Machine-learning estimates, not calculations

Crystal & Symmetry & Case & Functional & Remark & Result \\
\hline
cubic GaAs & - & first-neighbour pair formed by a single N interstitial and a single In atom replacing Ga & surrogate HSE06 & shallow levels aren't counted & transition level for +1/0 relative to the VBM 0.29 eV \\
YOF & R-3m & Br(i) in charge state +1, rhombohedral & surrogate HSE06 & - & migration enthalpy 1.31 eV \\
Sc2O3 & Ia-3 & vacancy-mediated C diffusion, bixbyite, on O's site, paired with a vacancy of O, charge -2 & ML-estimated r2SCAN & - & activation energy for migration 2.98 eV \\
bixbyite Y2O3 & - & interstitial Co adjacent to the Y monovacancy & ML-estimated HSE06 & shallow levels aren't counted & location of ε(0/-1) above the valence band edge 1.97 eV \\
orthorhombic Si2N2O & - & Se on the O sublattice paired with Be occupying one Si site at nearest-neighbour distance & ML-HSE06 & - & binding energy (positive if they attract) (Be_Si(-1) + Se_O(+1) → Be_Si–Se_O(0)) 3.18 eV \\
zinc-blende ZnTe & - & Ge_Zn + V_Zn complex, q = 0 & estimated r2SCAN & - & long-range migration barrier 1.69 eV \\
α-quartz SiO2 & P3221 & nearest-neighbor pair of O at a Si site and Fe replacing a Si atom & ML-estimated HSE06 & shallow levels aren't counted & ε(+1/0) referenced to the valence band edge 1.59 eV \\
rutile SnO2 & P42/mnm & N atom at an interstitial site beside substitutional Te on the O sublattice & surrogate HSE06 & - & binding energy (positive if they attract) (between neutral defects) 0.11 eV \\
HfZrO4 & Pc & first-neighbour pair formed by the F interstitial and the Na_Hf substitutional defect, an ordered alloy & ML-predicted HSE06 & shallow levels aren't counted & 0/-1 transition level relative to the CBM (downward) 4.45 eV \\
bulk 2H-MoS2 & - & Ta replacing a Mo atom next to an extra, interstitial Li atom & ML-predicted HSE06 & - & complex binding energy for total charge 0 0.37 eV \\
HfO2 & Pca21 & Br_O-N_i complex & ML-HSE06 & shallow levels aren't counted & thermodynamic +2/0 level above the valence band 2.41 eV \\
2H-WSe2 & P63/mmc & complex of an Al_W substitution and a F atom occupying a Se site & ML-HSE06 & - & complex binding energy with E_F at the valence band's top 1.21 eV \\